Task: estimate the ML-r2SCAN with spin–orbit coupling result for Cs4P2S6 in C2/m, No. 12.
Answer: CB spin-splitting coefficient α 0.0000 eV Å

Q: What does ML-r2SCAN give for BeFeAg3Ge2 in P63/mmc?
A: The magnetic polarization J is 0.000 T.

Task: estimate the ML-r2SCAN result for V4AlN2As in P-6m2, No. 187.
Answer: imaginary part of the interband dielectric function at 1.5 eV 27.2

Q: What does ML-r2SCAN+rVV10 give for KAgThSe3 in Pm-3m, No. 221 (300 K)?
A: The median phonon group velocity (heat-carrying modes) is 1.65 km/s.